# Estimates from a network trained on simulations for possibly hypothetical materials (not simulated directly)

formula; space group; method; static dielectric constant ε_0
Bi3O2S2I; P4mm, #99; ML-r²SCAN; 85
Gd2SiO5; C2/c, #15; ML-r2SCAN and HSE06; 12.1
Al6GaCoO12; Pbca; ML-r²SCAN; 9.0
Ba2CdS3; Pnma, #62; ML-r2SCAN and r2SCAN+rVV10; 12.5
MnGa3O8; R-3m; ML-r2SCAN+rVV10 and HSE06; 14.6
chalcopyrite ZnSiSb2; -; ML-r2SCAN and r2SCAN+rVV10; 15.0
Ba2As2Se2O9; P2/m; ML-r²SCAN; 8.9
Li4B3Ti3O12Br; P-43n, #218; ML-r²SCAN; 7.2
BaFeSn2F8; P-1, #2; ML-r2SCAN+U and HSE06; 16.4
CuCrO4; P-1, #2; ML-r2SCAN and HSE06; 8.3
Mg4P2Te; Fd-3m, #227; ML-r2SCAN and r2SCAN+rVV10; 10.5
Ca2Zr3O8; C2/m; ML-r²SCAN; 17.2
C4H8AgNO2S; P212121; ML-r²SCAN; 5.17
U3Zn6Cu3P8O38; P4/n, #85; ML-r²SCAN; 9.6
NiMnO2; Pnnm, #58; ML-r2SCANh; 14.2
BaNaFe2F9; P21/c, #14; ML-r2SCAN+U, with HSE06's ε∞; 9.2
Rb2Na2SnSe4; P21/c; ML-r2SCAN+rVV10; 8.1
Rb2Mo2O7; P21/c, #14; ML-r²SCAN; 9.6
ZnSiSe3; C2/m, #12; ML-r2SCAN and r2SCAN+rVV10; 9.0
RbSr(CO3)F; Fmm2, #42; ML-r²SCAN; 7.2
C5H10BrN3O; P-1, #2; ML-r2SCAN+rVV10, with HSE06's ε∞; 4.12
BaSb7P7O29; Pbcm, #57; ML-r2SCAN and r2SCAN+rVV10; 16.9
Si3H4KN7O; P21, #4; ML-r2SCAN and r2SCAN+rVV10; 5.71
Ti3TlCd2AuS13; P31m, #157; ML-r2SCAN and r2SCAN+rVV10; 19.9
BeSiHgGeAs4; I-42m; ML-r2SCANh; 14.9
C28H32CdO9; C2, #5; ML-r²SCAN; 3.99
CaBr2; Pnma; ML-r2SCAN and r2SCAN+rVV10; 6.50
Na2CdSiTeSeS2; P1, #1; ML-r2SCANh; 8.4
Bi3In5O12; Ia-3d, #230; ML-r2SCAN and HSE06; 52.5
C17H20N2; P21, #4; ML-r2SCAN and r2SCAN+rVV10; 3.62
CaNi2O3; Immm, #71; ML-r2SCAN+U and HSE06; 14.8
ScS2; P21/c, #14; ML-r2SCAN and PBEsol; 26.4